Surrogate-model predictions for real and hypothetical materials (not calculations)

[ML-r2SCAN] Ca4Nb2O9 (P-3c1, trigonal): electronic permittivity by r2SCAN = 3.8
[ML-r2SCAN] Zn3Se2S (Cmc21): electronic permittivity = 6.0
[ML-r2SCAN] AlGa2Se3 (Cmmm, orthorhombic): electronic permittivity by r2SCAN = 6.8
[ML-r²SCAN and r²SCAN+rVV10] Ca2ZnSi2O7 (P-421m, tetragonal): electronic permittivity = 2.9
[ML-HSE06] Y2ThO4ClF (P-3m1, trigonal): electronic permittivity = 3.5
[ML-HSE06] ErMoO4F (P21/c, monoclinic): electronic permittivity = 3.3
[ML-r2SCAN] SnTe2F12 (Pnnm, orthorhombic): electronic permittivity = 2.3
[ML-r2SCAN] GaC2P (Pmc21, orthorhombic): electronic permittivity by r2SCAN = 7.3
[ML-HSE06] Ni2VRe2AsO14 (P-31c, trigonal): electronic permittivity = 4.0
[ML-B3LYP] Sr3NiO4 (R-3c): electronic permittivity = 3.7
[ML-r²SCAN and HSE06] MgTiF6 (R-3): electronic permittivity = 2.1
[ML-r2SCAN] Rb2Cd3Ge2Te8S2 (Cmc21, orthorhombic): electronic permittivity by r2SCAN = 7.5